Within an ML model of a dielectric-dependent hybrid with spin–orbit coupling, a Sr₀.₅Pb₀.₅TiO₃/Ba₀.₅Sr₀.₅Zr₀.₂₅Ti₀.₇₅O₃ heterostructure grown on SrZr₀.₇₅Hf₀.₂₅O₃(001) (remark: this method failed a lab check) is found to have a valence-band edge of Sr₀.₅Pb₀.₅TiO₃ above that of Ba₀.₅Sr₀.₅Zr₀.₂₅Ti₀.₇₅O₃ of 0.7 eV.
BCl3 (P21/c) was studied in ML-r²SCAN+rVV10, where its effective mass of a hole (m*h) equals 8 m_0.
Within ML-r²SCAN+rVV10, cubic InP (110) on a rhombohedral Bi₂Se₃ (0001) substrate (remark: this method failed a lab check) is found to have an ideal work of separation of 0.3 J m⁻².
Within ML-r²SCAN, rhombohedral gadolinium indate (R-3, No. 148) is found to have a modulus of rigidity (G) of 58 GPa.
tetragonal PdRb₃F₅ (P4/mbm, No. 127) was studied in ML-r²SCAN, where its bulk elastic modulus equals 28 GPa.
rhombohedral dibismuth tricarbonate (R3m, No. 160) was studied in ML-r²SCAN+rVV10, where its effective mass of a hole (m*h) equals 2.1 m_0.
The Zr–Zn antisite pair in tetragonal Zn₃Zr₂ (P4/mbm, No. 127) (charge: 0) was studied in ML-r²SCAN, where its defect formation energy E_form of a closely spaced antisite pair equals 1.9 eV.
Within ML-r²SCAN, the (01-1) facet of triclinic Pb₃CaSr₄Ba₄Se₄O₂₄ (P-1, No. 2) is found to have an ionization potential of 5.0 eV.
K8PoTe2Se9 (Cc) was studied in ML-r²SCAN+rVV10, where its estimated bandgap equals 1.2 eV.
Within ML-r²SCAN, amorphous BiAlOx (Bi:Al = 74:26) (remark: a learned potential made the glass) is found to have a zero-frequency dielectric constant of 21.
Within ML-r²SCAN, a neutral barium monovacancy (V_{Ba}) in cubic Mg₂₃Ba₆ (Fm-3m, No. 225) (Ba-rich) is found to have an energy of formation of 1.8 eV.
Within ML-r²SCAN, RbZnAuS2 (Cmme) is found to have an electronic dielectric constant of 4.9.